# Properties predicted by machine learning (not simulated directly)

## α-diterbium trisulfide, Dy<sub>Tb</sub> defect, under the most favorable growth conditions for the defect
ML-r2SCAN with HSE06 band edges results
remark: further charges may be stable
formation energy for E<sub>F</sub> in the middle of the band gap: 0.0 eV

## Sn4O5F6 (C2/m), Cl on O's site, in the growth that favours it most
ML-r2SCAN with HSE06 band edges results
remark: further charges may be stable
formation energy for E<sub>F</sub> in the middle of the band gap: 0.6 eV

## Ca3Si2O7 (P21/c), Be on Si's site
an ML model of the study of a defect (r2SCAN, against HSE06's band edges, with one trapped carrier's self-interaction removed) results
remark: further charges may be stable
defect formation energy at mid-gap under the most favorable growth conditions: 1.2 eV

## RbYb(SO<sub>4</sub>)<sub>2</sub> (P2/c), V<sub>Yb</sub> defect, under the most favorable growth conditions for the defect
ML-r2SCAN with HSE06 band edges results
remark: further charges may be stable
formation energy for E<sub>F</sub> in the middle of the band gap: 3.1 eV

## ScGaS<sub>3</sub> (P6<sub>1</sub>), Cl<sub>S</sub> defect
an ML model of the study of a defect (r2SCAN+rVV10, against HSE06's band edges, with one trapped carrier's self-interaction removed) results
remark: further charges may be stable
defect formation energy at mid-gap under the most favorable growth conditions: 0.2 eV

## CoTlS2 (I-42d), Co on Tl's site, in the growth that favours it most
ML-r2SCAN with HSE06 band edges results
remark: further charges may be stable
formation energy for E<sub>F</sub> in the middle of the band gap: 1.0 eV

## lanthanum oxyselenide (P-3m1), Zr<sub>La</sub> defect, under the most favorable growth conditions for the defect
ML-r2SCAN with HSE06 band edges results
remark: further charges may be stable
formation energy for E<sub>F</sub> in the middle of the band gap: 0.0 eV

## Cd4SiBiSe2S5 (P4/nnc), Rh on Si's site, in the growth that favours it most
ML-r2SCAN with HSE06 band edges results
remark: further charges may be stable
formation energy for E<sub>F</sub> in the middle of the band gap: 2.0 eV